Values estimated by a neural network for materials that may not exist (not first-principles results):

ML-r²SCAN shifted to the HSE06 gap run on Y6MnGe2S14 [P3] finished: α at 589 nm (direct transitions only) = 0 per μm
ML-r²SCAN shifted to the HSE06 gap run on EuSb5O14 [P21/c] finished: α at 589 nm (direct transitions only) = 0 per μm
ML-r²SCAN+rVV10 shifted to the HSE06 gap run on Sr(SH)Br [P6_3mc] finished: α at 589 nm (direct transitions only) = 0 per μm
ML-r²SCAN shifted to the HSE06 gap + spin-orbit coupling run on Tl2LiCaBr5 [Cmc2_1] finished: α at 589 nm (direct transitions only) = 0 per μm
ML-r²SCAN+rVV10 shifted to the HSE06 gap run on Na2UBiAsO8 [C2/m] finished: α at 589 nm (direct transitions only) = 0 per μm
ML-r²SCAN+rVV10 shifted to the HSE06 gap run on Na2K2HgCl6 [C2/m] finished: α at 589 nm (direct transitions only) = 0 per μm
ML-r²SCAN+rVV10 shifted to the HSE06 gap run on C15H8Cl5NO [P-1] finished: α at 589 nm (direct transitions only) = 0 per μm
ML-r²SCAN shifted to the HSE06 gap run on YHP4O12 [P-1] finished: α at 589 nm (direct transitions only) = 0 per μm
ML-r²SCAN shifted to the HSE06 gap run on Li5Tb2Cu2Ni5O17 [C2/c] finished: α at 589 nm (direct transitions only) = 7 per μm
ML-r²SCAN+U+rVV10 shifted to the HSE06 gap run on InBr3 [P6_3/mcm] finished: α at 589 nm (direct transitions only) = 0 per μm
ML-r²SCAN+rVV10 shifted to the HSE06 gap run on K5LaBi4Te10 [C2/m] finished: α at 589 nm (direct transitions only) = 2 per μm
ML-r²SCAN+U shifted to the HSE06 gap run on BaNiO3 [R32] finished: α at 589 nm (direct transitions only) = 0 per μm
ML-r²SCAN+rVV10 shifted to the HSE06 gap run on TlRuO3 [R-3] finished: α at 589 nm (direct transitions only) = 34 per μm
ML-r²SCAN shifted to the HSE06 gap run on Ca2Pt3O8 [Pm] finished: α at 589 nm (direct transitions only) = 0 per μm
ML-r²SCAN shifted to the HSE06 gap + spin-orbit coupling run on K2Cd6Hg3Te2Se6 [P2/c] finished: α at 589 nm (direct transitions only) = 7 per μm
ML-r²SCAN shifted to the HSE06 gap run on La3ONSe2 [C2/m] finished: α at 589 nm (direct transitions only) = 0 per μm
ML-r²SCAN shifted to the HSE06 gap run on Pb2TeTiO6 [Cm] finished: α at 589 nm (direct transitions only) = 0 per μm
ML-r²SCAN shifted to the HSE06 gap run on LaCoSeO6 [P-31c] finished: α at 589 nm (direct transitions only) = 0 per μm
ML-r²SCAN+rVV10 shifted to the HSE06 gap run on C6H6NCsO3S [P2_1/c] finished: α at 589 nm (direct transitions only) = 0 per μm
ML-r²SCAN+rVV10 shifted to the HSE06 gap run on H25C15N13O13 [R3m] finished: α at 589 nm (direct transitions only) = 0 per μm
ML-r²SCAN shifted to the HSE06 gap run on Ra3Al2O6 [I4/mmm] finished: α at 589 nm (direct transitions only) = 0 per μm
ML-r²SCAN+rVV10 shifted to the HSE06 gap run on Tl4La3CeSe8 [R-3m] finished: α at 589 nm (direct transitions only) = 0 per μm
ML-r²SCAN shifted to the HSE06 gap run on Na2PtS2 [Immm] finished: α at 589 nm (direct transitions only) = 0 per μm
ML-r²SCAN shifted to the HSE06 gap run on Y3AsON4 [P-1] finished: α at 589 nm (direct transitions only) = 0 per μm
ML-r²SCAN+U shifted to the HSE06 gap run on Ba2CdW2F14 [Pm] finished: α at 589 nm (direct transitions only) = 0 per μm
ML-r²SCAN+rVV10 shifted to the HSE06 gap run on C13H14N2 [P-1] finished: α at 589 nm (direct transitions only) = 0 per μm
ML-r²SCAN+rVV10 shifted to the HSE06 gap run on Fr2NaBiBr6 [Fm-3m] finished: α at 589 nm (direct transitions only) = 0 per μm
ML-r²SCAN+rVV10 shifted to the HSE06 gap run on H31C22N3O10 [I4/mmm] finished: α at 589 nm (direct transitions only) = 0 per μm
ML-r²SCAN shifted to the HSE06 gap run on Sr2BiRuO6 [P21/c] finished: α at 589 nm (direct transitions only) = 24 per μm
ML-r²SCAN shifted to the HSE06 gap run on ScCuS2 [Pm] finished: α at 589 nm (direct transitions only) = 0 per μm
ML-r²SCAN shifted to the HSE06 gap + spin-orbit coupling run on Na4LiBr5 [R-3m] finished: α at 589 nm (direct transitions only) = 0 per μm
ML-r²SCAN shifted to the HSE06 gap run on K5SbO5 [C2/m] finished: α at 589 nm (direct transitions only) = 0 per μm